Estimates for ideal, clean interfaces

Q: What does surrogate r²SCAN+rVV10 give for a cubic LaSe(100)/cubic FeSi(100) junction (remark: this method failed a lab check: work of separation)?
A: The interface separation energy is 2.8 J/m^2.

Q: What does surrogate r²SCAN+rVV10 give for I4/m Nb4N5(001) on Fm-3m K2SnCl6(100) (remark: this method failed a lab check: work of separation)?
A: The interface separation energy is 0.79 J/m^2.

Task: estimate the surrogate r²SCAN+rVV10 result for a tetragonal Zr₃Te(101)/triclinic Nb₂Se₉(010) junction (remark: this method failed a lab check: work of separation).
Answer: interface separation energy 3.09 J/m^2

Q: What does surrogate r²SCAN+rVV10 give for a fcc Ag(111)/cubic PbSe(110) junction (remark: this method failed a lab check: work of separation)?
A: The interface separation energy is 0.96 J/m^2.

Task: estimate the surrogate r²SCAN+rVV10 result for a NaTl-type LiGa(110)/cubic LaS(100) junction.
Answer: interface separation energy 1.15 J/m^2

Task: estimate the surrogate r²SCAN+rVV10 result for a tetragonal InGaP₂(100) [zincblende (110)]/trigonal BeF₂(01-11) junction.
Answer: interface separation energy 0.49 J/m^2

Q: What does surrogate r²SCAN+rVV10 give for a cubic MgAu(100)/cubic HfC(100) junction?
A: The interface separation energy is 2.79 J/m^2.

Q: What does surrogate r²SCAN+rVV10 give for a tetragonal Ti₅Si₄(001)/cubic ZrN(100) junction?
A: The interface separation energy is 2.76 J/m^2.

Q: What does surrogate r²SCAN+rVV10 give for Fm-3m VH2(111) on Im-3m V(110)?
A: The interface separation energy is 4.38 J/m^2.

Task: estimate the surrogate r²SCAN+rVV10 result for a rhombohedral B₁₃C₂(0001)/tetragonal TiAl₃(112) junction.
Answer: interface separation energy 3.91 J/m^2

Task: estimate the surrogate r²SCAN+rVV10 result for an orthorhombic InS(100)/hexagonal BN(0001) junction.
Answer: interface separation energy 0.18 J/m^2

Task: estimate the surrogate r²SCAN+rVV10 result for a hexagonal WC(10-10)/orthorhombic SrSnO₃(001) junction (remark: this method failed a lab check: work of separation).
Answer: interface separation energy 2.04 J/m^2

Q: What does surrogate r²SCAN+rVV10 give for R-3c NdAlO3(10-11) on F-43m BN(111)A?
A: The interface separation energy is 2.6 J/m^2.

Q: What does surrogate r²SCAN+rVV10 give for a hexagonal MoC(11-20)/L12 HfIr₃(111) junction?
A: The interface separation energy is 5.39 J/m^2.

Task: estimate the surrogate r²SCAN+rVV10 result for Pm-3m CsCl(100) on P-4m2 Ga2AsP(001) [zincblende (100)].
Answer: interface separation energy 0.44 J/m^2

Task: estimate the surrogate r²SCAN+rVV10 result for a tetragonal Ca₄As₂O(001)/rhombohedral CuInO₂(01-12) junction.
Answer: interface separation energy 1.09 J/m^2